Machine-learning estimates for possibly hypothetical materials (not first-principles results)

Formula; Symmetry; Theory; Remark; Result
La6Y5CoPd3Pt3; R3; ML-DFT-r2SCAN; -; bulk modulus 61 GPa
amorphous Si28Sr26Al23Zr23 oxynitride with 33% N; -; ML-r2SCAN+rVV10; a learned potential made the glass; Young's modulus 102 GPa
HfGeOx glass (Hf:Ge = 77:23); -; ML-DFT-r2SCAN; a learned potential made the glass; static dielectric constant 16.0
amorphous Ge36Ag16P13Se35; -; ML-r2SCAN+rVV10; a learned potential made the glass; Young's modulus 41.2 GPa